Machine-learning estimates (not simulated directly)

According to ML-r2SCAN, BiSnTeO₆ [P3̄1c, #163] has an optical reflectivity R at 650 nm of 12.6 %. According to ML-r2SCAN, Nb₄W₅ [I4/mmm, #139] has an optical reflectivity R at 650 nm of 59.9 %. At the ML-r2SCAN level, GaLi [Pnma, #62] shows an optical reflectivity R at 650 nm of 55.8 %. At the ML-r2SCAN level, Ca2Au3In4 [Pnma] shows an optical reflectivity R at 650 nm of 62.9 %. At the ML-r2SCAN level, Ca2TaV2Au3 [P-62m] shows an optical reflectivity R at 650 nm of 52.4 %. According to ML-r2SCAN, YMn₆Ga₆ [Immm, #71] has an optical reflectivity R at 650 nm of 54.9 %. According to ML-r2SCAN, Pr₂Pt₅B₄ [C2/m, #12] has an optical reflectivity R at 650 nm of 50.5 %. At the ML-r2SCAN level, Sc₂Pd₃Zn₄ [C2/m, #12] shows an optical reflectivity R at 650 nm of 57.7 %. According to ML-r2SCAN, Si₃MoGa₂B₂ [P3m1, #156] has an optical reflectivity R at 650 nm of 52.0 %. According to ML-r2SCAN, Mg2As [P63/mmc] has an optical reflectivity R at 650 nm of 44.1 %. At the ML-r2SCAN level, UAlSn [F4̄3m, #216] shows an optical reflectivity R at 650 nm of 50.9 %. According to ML-r2SCAN, IrCuSn₄ [I4₁/amd, #141] has an optical reflectivity R at 650 nm of 63.4 %.